Estimates, from a fitted model

For each compound: ML-estimated volume per atom V₀ [Å³/atom]; ML-estimated shear modulus G [GPa]; ML-estimated Debye temperature [K]
Ba2CoBiS5: 26 22.4 223
Ba3CrTeNCl5O: 26 15.0 192
Ce4OPd2: 24 23.4 175
Be13Ca: 9.9 102 1061
CeAg4P3: 18.7 31.1 232
Cs3GeCl7 (space group P4/mbm): 32 5.6 139
Eu5Li19P12: 17.6 37.3 405
ClCs2NO2Te5 (space group Cmcm): 31 8.9 131
LiO8S2Y: 12.2 31.4 442
CuI6Tl4: 37 7.2 99.5
Br14CuH2Sb2: 31 4.56 112
AlInH9C3Cl3: 14.1 5.2 209
B2Rh14Te9: 17.5 42.9 234
LuB2C1.9N0.1: 9.8 110 568
YPd0.99Ni0.01 (space group Cmcm): 22 29.7 240
NaSi4Te8 (space group I4/m): 31 9.9 154
Fe14WY2: 14.0 63 368
F10NS2V: 14.4 7.0 207
InNiO3: 10.4 67 451
FeH16C5IN4O3: 10.1 9.1 305
O8P2SrTe (space group Pnma): 13.8 30.0 355
Ba2H2Nb4O17Ti2: 12.8 55 419
KEuPH5O7: 11.0 22.5 361
Al5Br4Ce10: 29 25.3 203